Estimated by a model fitted to DFT

[ML-estimated r2SCAN+rVV10] Pn-3m Ag2O(100) on Cmce KO(110): interface separation energy = 1.16 J m⁻²
[ML-estimated r2SCAN+rVV10] Ca(111) on Ti-ended Ti2SC(0001) (211 MAX structure) (remark: this method has passed no lab check, and failed one on pairs that react): work of interfacial separation per unit area = 2.06 J m⁻²
[ML-estimated r2SCAN+rVV10] bct In (101) on a L12 PaIr3 (100) substrate: interface separation energy = 3.6 J m⁻²
[ML-estimated r2SCAN+rVV10] orthorhombic Ru2Si (010) on a tetragonal V8N (100) substrate: interface separation energy = 6.04 J m⁻²